Machine-learning estimates, not calculations

Calculations on the orthorhombic Hf3AlN(021)/cubic Pd3Sn(110) interface with ML-estimated r2SCAN+rVV10 yield a work of separation of 4.18 J m⁻².

Calculations on Pm-3m YMg(100) on Cmc21 HfGeTe4(010) with ML-estimated r2SCAN+rVV10 (remark: this method failed a lab check: work of separation) yield a work of separation of 2.48 J m⁻².

With ML-estimated r2SCAN+rVV10, we obtain for the rhombohedral Sb2Te3(0001)/high-temperature hexagonal BaAl2O4(0001) interface a work of separation of 0.42 J m⁻².

With ML-estimated r2SCAN+rVV10, we obtain for the bct In(001)/Pu2C3-type Y2C3(110) interface a work of separation of 1.82 J m⁻².

With ML-estimated r2SCAN+rVV10, we obtain for the tetragonal PbF4(001)/cubic antiperovskite Na3OCl(110) interface a work of separation of 1.52 J m⁻².

With ML-estimated r2SCAN+rVV10, we obtain for Os(0001)/molybdenum disilicide-type MoSi2(110) (remark: this method has passed no lab check, and failed one on pairs that react) a work of separation of 4.76 J m⁻².

Calculations on the cubic BaMoO3(100)/orthorhombic InGaN2(100) [wurtzite (11-20)] interface with ML-estimated r2SCAN+rVV10 (remark: this method failed a lab check: work of separation) yield a work of separation of 2.56 J m⁻².

With ML-estimated r2SCAN+rVV10, we obtain for the inverse perovskite Ti3AlN(110)/orthorhombic CoGe2(110) interface a work of separation of 4.57 J m⁻².

Calculations on R-3m Bi(0001) on Pm-3m SrTiO3(100) with ML-estimated r2SCAN+rVV10 (remark: this method failed a lab check: work of separation) yield a work of separation of 0.42 J m⁻².

With ML-estimated r2SCAN+rVV10, we obtain for V(110)/Hf-terminated orthorhombic perovskite-type SrHfO3(010) (remark: this method failed a lab check: a work of adhesion's change between two substrates) a work of separation of 2.02 J m⁻².

With ML-estimated r2SCAN+rVV10, we obtain for the orthorhombic Ir2Si(001)/tetragonal NbAs(103) interface a work of separation of 2.68 J m⁻².

Calculations on the face-centered cubic Pt(111)/tetragonal Nb3Si2(100) interface with ML-estimated r2SCAN+rVV10 yield a work of separation of 4.95 J m⁻².

With ML-estimated r2SCAN+rVV10, we obtain for the cubic LaPb3(111)/cubic Fe(110) interface a work of separation of 2.46 J m⁻².

With ML-estimated r2SCAN+rVV10, we obtain for the body-centered cubic W(111)/NaCl-type NaI(100) interface (remark: this method failed a lab check: work of separation) a work of separation of 0.63 J m⁻².

With ML-estimated r2SCAN+rVV10, we obtain for the tetragonal TiAl3(101)/body-centered cubic Nb(110) interface a work of separation of 3.57 J m⁻².

Calculations on the cubic HfRu(110)/α-Tl(10-11) interface with ML-estimated r2SCAN+rVV10 yield a work of separation of 2.03 J m⁻².